Estimates, from a fitted model

For each compound: ML-estimated band gap [electron volts]; ML-estimated compression modulus [gigapascals]; ML-estimated formation enthalpy [eV/at.]; ML-estimated static relative permittivity; ML-estimated highest optical phonon frequency [cm⁻¹]
KCe₂Ag₃Te₅, 1.06, 34.3, -1.04, 16.3, 175
Hg2Sc0.2Y0.8SbO6, 2.76, 142, -1.82, 16.5, 731
AgAlGeS₀.₁Te₃.₉, 0.94, 30.0, -0.29, 12.8, 337
GaSnAgSe₄, 1.57, 32.4, -0.49, 10.7, 255
Cc Al1.84In0.16Se3, 2.98, 41.2, -1.11, 9.1, 424
BaGa₂Si₀.₉₇Ge₀.₀₃O₆, 5.21, 111, -2.79, 10.9, 1019
Ba₄La₀.₉₅Sm₀.₀₅AgSe₆, 2.41, 43.6, -2.02, 14.4, 184
Ba₃Pr₂(PSe₄)₄, 2.24, 29.6, -1.18, 12.0, 434